Source of all values: a machine-learned model estimating the named method's output, not calculations or measurements. Some random noise has been added.

The estimated HSE06 prediction for the sequential binding energy (energy with which the preformed neutral cluster holds one further neutral interstitial) of the O_i defect bound to a vacant site bordered by two P in substitutional positions in germanium is 1.68 eV.
The estimated r2SCAN+rVV10 result for the work of separation of Pt(111) in contact with baddeleyite-type HfO2(001) across an interface containing 7.6 N atoms per square nanometre (remark: this method failed a lab check: a work of adhesion's change between two substrates) is 0.3 J/m².
Using estimated HSE06, we find that the pairwise binding energy for Ru on the Si sublattice directly beside a single Ta interstitial in SiGe (F-43m) (remark: all defects neutral) is 1.9 eV.
We consider P at a site normally held by W directly beside Cl occupying one Se site in monolayer WSe2, for which the estimated HSE06 binding energy (drop in energy from two distant neutral defects to one neutral pair) is about 2.6 eV.
The short answer is that the estimated r2SCAN+rVV10 relaxed adhesion energy (work per area to split the interface, minimized over which surface keeps the impurity) for Sn(100) bonded to ZrN(001) (rock salt structure) with F at 9.5 atoms per nm² in between (remark: this method has passed no lab check, and failed one on pairs that react) is 0.5 J/m2.
We consider the Ga(010)/4H-type SiC(11-20) boundary decorated with 1.2e15 atoms/cm² of P (remark: this method failed its lab check), for which the estimated r2SCAN+rVV10 relaxed separation work (lower of the values for leaving the impurity on the film or on the substrate) is 0.7 J/m².
Note that the estimated HSE06 binding energy (cost of moving the two defects far apart, all species neutral) for SiGe, ordered as zinc blende (the real alloy is random) containing Co substituting for Si and interstitial Ru as nearest neighbours is about 1.82 eV.
Estimated HSE06 puts the interstitial detachment energy (cost of moving the added interstitial far from the cluster, all species neutral) for an interstitial Hf atom bound to the In2V complex in germanium at 2.3 eV.
If estimated HSE06 is used for the Pd interstitial in the first coordination shell of Ta at an interstitial site in θ-Al2O3 (remark: all defects neutral), the resulting pair binding energy is 1.0 eV.
[estimated HSE06] The pair dissociation energy (energy needed to split the neutral pair into isolated neutral defects) for an extra Pt atom between lattice sites as a nearest neighbour of the Ni_i defect in germanium is 0.8 eV.
For Zr occupying one Ge site directly beside Au on the Ge sublattice in Ge (remark: all defects neutral), estimated HSE06 gives the pair binding energy as about 1.4 eV.
Estimated HSE06 | Zr on the Zn sublattice and substitutional Si on the Zn site in adjacent positions in the zinc-blende ZnTe lattice | binding energy (drop in energy from two distant neutral defects to one neutral pair) | about 0.7 eV
With estimated r2SCAN, the interface segregation energy (lowest-energy interface site minus semiconductor bulk site) for Zn occupying one Ge site where RhGe meets Ge(001) (remark: an idealized interface) is -1.0 eV.
When a film of Sn(100) on Mo-ended SrMoO3(001) (cubic perovskite structure) with 12.7 atoms of F per square nanometre at the interface (remark: not checked against measurements) is treated with estimated r2SCAN, the relaxed interfacial work of separation is about 1.0 J/m2.
Estimated r2SCAN relaxed work of adhesion for Sb(0001)/NiSi(011) (MnP structure) with an amount of Cr equivalent to 0.83 ML between film and substrate (remark: not checked against measurements): 1.50 J/m².
Estimated HSE06 puts the neutral-pair binding energy (positive when the pair is more stable than its separate neutral parts) for the O-on-P substitution next to N at a site normally held by P in zinc-blende InP at 0.3 eV.
Estimated r2SCAN+rVV10 predicts the relaxed separation energy per unit area for Sn(100) on SiC(11-20) (4H structure) with a sheet density of 8.4e14 S atoms per cm² trapped beneath the film (remark: this method failed its lab check) to be 1.2 J/m².
Next is substitutional P on the Ce site as a nearest neighbour of one Sc atom in an interstitial position in CeO2 (Fm-3m), where estimated HSE06 puts the neutral-pair binding energy (positive when the pair is more stable than its separate neutral parts) at about 3.32 eV.
